Ca2YSbO6 (P21/c), (110) surface, from the bulk band edges by ML-HSE06 → valence band maximum below the vacuum level 6.7 eV
NiMnFe2O6 (010) (P2_1/c, monoclinic), from the bulk band edges by ML-r2SCAN+U → valence band maximum below the vacuum level 6.7 eV
NaCl4 (102) (P2_1/c, monoclinic), from the bulk band edges by ML-HSE06 → valence band maximum below the vacuum level 7.7 eV
Zr3N4 (301) (C2/m, monoclinic), from the bulk band edges by ML-HSE06 → valence band maximum below the vacuum level 5.3 eV
AgAsSe3 (P-1), (011) surface, from the bulk band edges by ML-r2SCAN+rVV10 → valence band maximum below the vacuum level 5.4 eV
Sr3PF3 (001) (P2_1/m, monoclinic), from the bulk band edges by ML-HSE06 → valence band maximum below the vacuum level 3.1 eV
Ti3Be3Ag6S2O17 (001) (P-4, tetragonal), from the bulk band edges by ML-HSE06 → valence band maximum below the vacuum level 5.8 eV
GaN (210) (Fm-3m, cubic), from the bulk band edges by ML-r2SCAN → valence band maximum below the vacuum level 5.6 eV
Ca2ZrSnN4 (P2/c), (210) surface, from the bulk band edges by ML-r2SCAN → valence band maximum below the vacuum level 3.9 eV
Ra2CaMgC4O12 (21-30) (R-3, rhombohedral), from the bulk band edges by ML-r2SCAN → valence band maximum below the vacuum level 6.2 eV
NiHfO3 (0001) (R-3, rhombohedral), from the bulk band edges by ML-HSE06 → valence band maximum below the vacuum level 6.4 eV
K2PtS2 (010) (Immm, orthorhombic), from the bulk band edges by ML-r2SCAN+rVV10 → valence band maximum below the vacuum level 5.1 eV
Y2SnS4 (Fd-3m), (331) surface, from the bulk band edges by ML-HSE06 → valence band maximum below the vacuum level 5.1 eV
Rb2SeF6 (0001) (P-3m1, trigonal), from the bulk band edges by ML-HSE06 → valence band maximum below the vacuum level 6.5 eV
CaMg14ZnO16 (104) (P4/mmm, tetragonal), from the bulk band edges by ML-r2SCAN → valence band maximum below the vacuum level 4.7 eV
Hf2Cd2Sn4GeS12 (010) (Pna2_1, orthorhombic), from the bulk band edges by ML-HSE06 → valence band maximum below the vacuum level 5.8 eV
Mn3WN4 (Pmn21), (010) surface, from the bulk band edges by ML-HSE06 → valence band maximum below the vacuum level 5.0 eV
Ba2Cu2RhF12 (001) (P-1, triclinic), from the bulk band edges by ML-HSE06 → valence band maximum below the vacuum level 7.9 eV
Ac2SeSF2 (001) (P2_1, monoclinic), from the bulk band edges by ML-HSE06 → valence band maximum below the vacuum level 6.6 eV
Ag3US4 (010) (P2/c, monoclinic), from the bulk band edges by ML-HSE06 → valence band maximum below the vacuum level 6.0 eV
YP2S6 (P42/m), (101) surface, from the bulk band edges by ML-HSE06 → valence band maximum below the vacuum level 6.8 eV
LiNd2SbO6 (10-1) (P2_1/c, monoclinic), from the bulk band edges by ML-r2SCAN (remark: 4f levels left out) → valence band maximum below the vacuum level 6.6 eV
FeP2 (Cmce), (131) surface, from the bulk band edges by ML-r2SCAN → valence band maximum below the vacuum level 5.4 eV
Ba3Pa2Ga3PO15 (001) (C2, monoclinic), from the bulk band edges by ML-r2SCAN → valence band maximum below the vacuum level 5.7 eV